Estimated by a model fitted to DFT

- Im3̄m vanadium(100)/Cmce potassium peroxide (010) interface: surrogate r2SCAN+rVV10 (remark: this method failed a lab check: work of separation) ideal work of separation 0.54 J/m^2
- I4/mcm ditungsten boride (211)/P3̄m1 silver subfluoride (101̄0) interface: surrogate r2SCAN+rVV10 ideal work of separation 2.43 J/m^2
- Pm3̄m Pd₃Sn(100)/I4/mmm Gd₂BiO₂(001) interface: surrogate r2SCAN+rVV10 ideal work of separation 3.5 J/m^2
- Mo(110) on B-ended MoB2(0001) (rhombohedral MoB2 structure): surrogate r2SCAN+rVV10 (remark: this method has passed no lab check, and failed one on pairs that react) ideal work of separation 4.8 J/m^2
- I4̄2d copper indium sulfide (110)/R3̄ calcium stannate (101̄4) interface: surrogate r2SCAN+rVV10 ideal work of separation 1.09 J/m^2
- Pnma dinickel germanide (100)/R3̄c neodymium aluminate (011̄2) interface: surrogate r2SCAN+rVV10 (remark: this method failed a lab check: work of separation) ideal work of separation 1.49 J/m^2
- Fm3̄m aluminum(110)/F4̄3m NiMnSb(111) interface: surrogate r2SCAN+rVV10 ideal work of separation 2.67 J/m^2
- P4₂/mnm germanium dioxide (110)/F4̄3m ScNiSb(110) interface: surrogate r2SCAN+rVV10 ideal work of separation 1.8 J/m^2
- Pnma LaAsTe(001)/P6₃/mmc silver cobalt oxide (0001) interface: surrogate r2SCAN+rVV10 ideal work of separation 1.89 J/m^2
- Fddd titanium digermanide (111)/I4̄2d silver aluminum telluride (101) interface: surrogate r2SCAN+rVV10 (remark: this method failed a lab check: work of separation) ideal work of separation 0.76 J/m^2
- Fd3̄m carbon(111)/P6₃/mmc sodium arsenide (101̄0) interface: surrogate r2SCAN+rVV10 ideal work of separation 0.9 J/m^2
- R3̄m diyttrium carbide (0001)/I4₁/amd tungsten monoboride (001) interface: surrogate r2SCAN+rVV10 ideal work of separation 3.59 J/m^2